# Neural-network predictions for known or invented materials

With ML-r²SCAN with HSE06's shift, we obtain for non-crystalline SiLaCaO<sub>x</sub>N<sub>y</sub> (Si:La:Ca = 43:43:14, O:N = 51:49) (remark: a learned potential made the glass; this method failed a lab check) a predicted optical band gap (Tauc) of 3.68 eV. Calculations on non-crystalline Hf<sub>0.79</sub>Mg<sub>0.21</sub>O<sub>1.79</sub> with ML-r²SCAN with HSE06's shift (remark: a learned potential made the glass; this method failed a lab check) yield a predicted optical band gap (Tauc) of 5.55 eV. With ML-r²SCAN with HSE06's shift, we obtain for non-crystalline Si<sub>0.64</sub>B<sub>0.19</sub>K<sub>0.17</sub>O<sub>1.65</sub> (remark: a learned potential made the glass; this method failed a lab check) a predicted optical band gap (Tauc) of 6.99 eV. With ML-r²SCAN with HSE06's shift, we obtain for amorphous Sb26Te55Se19 (remark: a learned potential made the glass; this method failed a lab check) a predicted optical band gap (Tauc) of 0.64 eV. Calculations on non-crystalline SiZnO<sub>x</sub>N<sub>y</sub> (Si:Zn = 60:40, O:N = 63:37) with ML-r²SCAN with HSE06's shift (remark: a learned potential made the glass; this method failed a lab check) yield a predicted optical band gap (Tauc) of 3.95 eV. Calculations on non-crystalline Ge<sub>0.43</sub>As<sub>0.42</sub>Se<sub>0.15</sub> with ML-r²SCAN with HSE06's shift (remark: a learned potential made the glass; this method failed a lab check) yield a predicted optical band gap (Tauc) of 0.53 eV. Calculations on amorphous Si23Sn31Se46 with ML-r²SCAN with HSE06's shift (remark: a learned potential made the glass; this method failed a lab check) yield a predicted optical band gap (Tauc) of 0.97 eV. Calculations on amorphous Zr39La38B12Si11 oxide with ML-r²SCAN with HSE06's shift (remark: a learned potential made the glass; this method failed a lab check) yield a predicted optical band gap (Tauc) of 5.40 eV. Calculations on amorphous Ti76Al17Ca7 oxide with ML-r²SCAN with HSE06's shift (remark: a learned potential made the glass; this method failed a lab check) yield a predicted optical band gap (Tauc) of 4.11 eV. With ML-r²SCAN with HSE06's shift, we obtain for amorphous Si63Al21Y16 oxynitride with 32% N (remark: a learned potential made the glass; this method failed a lab check) a predicted optical band gap (Tauc) of 5.08 eV. With ML-r²SCAN with HSE06's shift, we obtain for amorphous Ge7Si66Se27 (remark: a learned potential made the glass; this method failed a lab check) a predicted optical band gap (Tauc) of 1.39 eV. With ML-r²SCAN with HSE06's shift, we obtain for amorphous Ag56B44 oxide (remark: a learned potential made the glass; this method failed a lab check) a predicted optical band gap (Tauc) of 2.96 eV.